Estimates, from a fitted model

FeGe$_{0.85}$Si$_{0.15}$O$_6$H$_6$'s ML-estimated bulk modulus B is 58 gigapascals.
The ML-estimated melting point of TbNi0.75Au0.25Sb [No. 216], for what it's worth, is 1769 kelvin.
Ge$_3$Ni$_2$ — ML-estimated elastic modulus: 146 GPa
Summary
Ga$_{17}$Er$_2$ [R-3m, No. 166]
ML-estimated lattice constant a: 8.0 Å
A: LiBaAs has an ML-estimated total thermal conductivity of 2.75 W m⁻¹ K⁻¹.
KSbO$_2$ is characterized by a room-temperature ML-estimated band gap energy of 3.02 electron volts.
LaNbCa$_2$O$_6$ (ML-estimated fundamental gap: 4.1 eV)
<!-- Te$_{0.15}$BiS$_{0.85}$Cl ML-estimated band gap: 1.6 eV -->
Sc$_6$Mo$_{0.01}$W$_{0.99}$O$_{12}$ (ML-estimated band gap: 3.92 eV)
The ML-estimated Debye temperature of SnNi$_4$Mn [F-43m, No. 216] (room temperature) is 606 K.
ML-estimated ionization energy of pyrochlore Ru$_2$Lu$_2$O$_7$ at 300 K: 5.08 eV
Hint: O$_{14}$H$_{16}$Cl$_2$PtS$_2$ has an ML-estimated atomic volume of 10.28 Å³.